Estimated by a model fitted to DFT

ML-r2SCAN+rVV10 predicts that NbIr3 (100) [Pm-3m] deposited on Y2BiO2 (101) [I4/mmm] has a work per unit area to separate the interface into two free surfaces of 2.25 J/m². ML-r2SCAN+rVV10 gives Tm (10-11) [P6_3/mmc] deposited on MnTe (0001) [P6_3/mmc] (remark: this method failed a lab check: work of separation) a work per unit area to separate the interface into two free surfaces of 1.92 J/m². ML-r2SCAN+rVV10 predicts that TaN (11-20) [P-62m] deposited on Ba2In2O5 (100) [Ima2] (remark: this method failed a lab check: work of separation) has a work per unit area to separate the interface into two free surfaces of 2.07 J/m². ML-r2SCAN+rVV10 gives Zr (10-10) [P6_3/mmc] deposited on Mo5Ge3 (100) [I4/mcm] a work per unit area to separate the interface into two free surfaces of 3.65 J/m². ML-r2SCAN+rVV10 gives MgPd (100) [Pm-3m] deposited on Ag2O (110) [Pn-3m] (remark: this method failed a lab check: work of separation) a work per unit area to separate the interface into two free surfaces of 3.91 J/m². ML-r2SCAN+rVV10 predicts that LaB6 (111) [Pm-3m] deposited on YH2 (111) [Fm-3m] has a work per unit area to separate the interface into two free surfaces of 1.51 J/m². ML-r2SCAN+rVV10 predicts that HfB2 (0001) [P6/mmm] deposited on MoO2 (010) [P2_1/c] has a work per unit area to separate the interface into two free surfaces of 4.07 J/m². ML-r2SCAN+rVV10 predicts that VTc (111) [Pm-3m] deposited on BiVO4 (010) [Pbcn] (remark: this method failed a lab check: work of separation) has a work per unit area to separate the interface into two free surfaces of 2.26 J/m². ML-r2SCAN+rVV10 gives LaZn (110) [Pm-3m] deposited on MgAu (110) [Pm-3m] a work per unit area to separate the interface into two free surfaces of 1.86 J/m². ML-r2SCAN+rVV10 gives YAg (110) [Pm-3m] deposited on InGaN2 (010) [Pmc2_1] [wurtzite (10-10)] (remark: this method failed a lab check: work of separation) a work per unit area to separate the interface into two free surfaces of 2.92 J/m². ML-r2SCAN+rVV10 predicts that Pm-3m YbHg(110) on Fm-3m Pd(111) has a work per unit area to separate the interface into two free surfaces of 3.5 J/m². ML-r2SCAN+rVV10 gives P6/mmm SrPd5(0001) on Fm-3m Al(100) a work per unit area to separate the interface into two free surfaces of 4.69 J/m². ML-r2SCAN+rVV10 gives Pnma CoB(110) on C2/m Ni3Sn4(001) a work per unit area to separate the interface into two free surfaces of 3.34 J/m². ML-r2SCAN+rVV10 predicts that CuAl2 (110) [I4/mcm] deposited on GeO2 (10-10) [P3_121] (remark: this method failed a lab check: work of separation) has a work per unit area to separate the interface into two free surfaces of 2.95 J/m². ML-r2SCAN+rVV10 predicts that YInO3 (10-10) [P6_3cm] deposited on CdSe (100) [F-43m] has a work per unit area to separate the interface into two free surfaces of 1.1 J/m². ML-r2SCAN+rVV10 predicts that BeO (10-10) [P6_3mc] deposited on Ba3TiS5 (001) [I4/mcm] has a work per unit area to separate the interface into two free surfaces of 0.56 J/m².